Neural-network predictions for known or invented materials (not calculations).

With ML-r2SCAN+rVV10, we obtain for an Au(111) coating on NbB(010) (remark: this method failed a lab check) a work of separation of 3.63 J/m².
With ML-r2SCAN+U, we obtain for RbMn3FeO8 (P-1) an electron effective mass m* of 4.4 m₀.
Calculations on the (010) surface of SrCa$_3$Pb$_2$Au$_2$La$_6$Te$_2$ (Fmmm) with ML-DFT (r2SCAN) yield a surface formation energy of 0.58 J/m².
Calculations on a Co(110) [Fm$\bar{3}$m]/Ca$_3$WO$_6$(001) [P2$_1$/c] Schottky contact with ML-r2SCAN+rVV10 with HSE06 band edges (remark: this method failed a lab check) yield a Schottky barrier to the conduction band of 0.95 eV.
With ML-DFT (r2SCAN), we obtain for Sc$_2$Pt$_3$Cu$_4$ (C2/m) an incompressibility of 162 GPa.
Calculations on the O–Fe antisite pair in Ti$_2$Mn$_5$Fe$_8$O$_{24}$ (Ama2) (charge: 0) with ML-DFT (r2SCAN) yield a formation energy of a close antisite pair of 5.01 eV.
Calculations on the amorphous ZrO$_2$/crystalline VN interface, with 2 interfacial O atoms per nm² with ML-DFT (r2SCAN) (remark: a learned potential made the glass) yield a work per unit area to separate the interface without relaxation of 3.14 J/m².
With an ML model of a dielectric-dependent hybrid with spin–orbit coupling, we obtain for β-(In$_{0.25}$Ga$_{0.75}$)$_2$O$_3$/β-Al$_{0.25}$In$_{0.25}$Ga$_{1.5}$O$_3$ grown on β-Al$_{1.25}$In$_{0.25}$Ga$_{0.5}$O$_3$($\bar{2}$01) (remark: this method failed a lab check) a conduction band offset (β-Al$_{0.25}$In$_{0.25}$Ga$_{1.5}$O$_3$ relative to β-In$_{0.5}$Ga$_{1.5}$O$_3$) of 0.30 eV.